Estimated by a model fitted to DFT

β-Ga2O3, C_O-Se_O complex by ML-predicted HSE06 (remark: shallow levels aren't counted) -> +2/0 transition level relative to the CBM (downward) 1.99 eV
4H-SiC, Zn at a site normally held by C in the first coordination shell of one Cl atom in place of a host C atom by estimated HSE06 (remark: shallow levels aren't counted) -> charge transition level (+2/+1) below the conduction band minimum 2.43 eV
InGaZnO4 in P2/m, Mg on In's site next to Sn on In's site, an ordered alloy by estimated HSE06 (remark: shallow levels aren't counted) -> +1/0 level below the conduction band minimum 2.84 eV
zinc-blende GaAs, Ga on the As sublattice immediately neighbouring Ca substituting for Ga by surrogate HSE06 (remark: shallow levels aren't counted) -> -1/-2 transition level relative to the CBM (downward) 0.27 eV
wurtzite AlN, complex of a Mn_Al substitution and Te replacing a N atom by ML-predicted HSE06 (remark: shallow levels aren't counted) -> ε(+2/+1) measured down from the conduction band edge 4.59 eV
Hf0.5Zr0.5O2 in hafnia's polar orthorhombic form, with Hf and Zr in alternate (001) planes, C on Zr's site next to N on O's site by ML-HSE06 (remark: shallow levels aren't counted) -> transition level below conduction band (+4/+3) 4.1 eV
zinc-blende ZnS, C on Zn's site next to interstitial H by ML-predicted HSE06 (remark: shallow levels aren't counted) -> E_C − ε(+3/+1) 2.75 eV
monoclinic HfO2, Te_O substitutional defect directly beside one B atom in place of a host Hf atom by ML-estimated HSE06 (remark: shallow levels aren't counted) -> ε(+5/+3) measured down from the conduction band edge 4.58 eV
rock-salt MgO, N_O-Cl_i complex by surrogate HSE06 (remark: shallow levels aren't counted) -> depth of the 0/-1 level below the CBM 2.14 eV
monoclinic ZrO2, Zr atom at an interstitial site beside substitutional Na on the Zr sublattice by ML-estimated HSE06 (remark: shallow levels aren't counted) -> distance of the +1/0 level below the conduction band 1.22 eV
zinc-blende InP, C_In-Sn_In complex by estimated HSE06 (remark: shallow levels aren't counted) -> +2/0 transition level relative to the CBM (downward) 0.36 eV
alpha-Al2O3, interstitial F beside an As atom occupying an Al site by ML-HSE06 (remark: shallow levels aren't counted) -> depth of the -1/-3 level below the CBM 1.73 eV